Approximate values from a learned model for materials that may not exist (not calculations):

With ML-r²SCAN, we obtain for the (111) surface of Sc4Bi3 (I-43d) a surface energy per unit area of 0.91 J/m2. With ML-r²SCAN+rVV10, we obtain for the LaInO$_{3}$(001) (Pnma)/ScF$_{3}$(110) (Pm$\bar{3}$m) interface (remark: this method failed a lab check) an interfacial work of separation of 2.04 J/m2. Calculations on rhombohedral barium tin tantalum oxide (Ba$_{6}$SnTa$_{4}$O$_{18}$) (R$\bar{3}$m) with ML-HSE yield a high-frequency dielectric constant of 4.09. Calculations on glassy FeCoZr (atomic ratio Fe:Co:Zr = 57:27:16) with ML-r²SCAN (remark: a learned potential made the glass; the modulus is about 15% above a fully relaxed glass's) yield a Young's modulus of 133 GPa.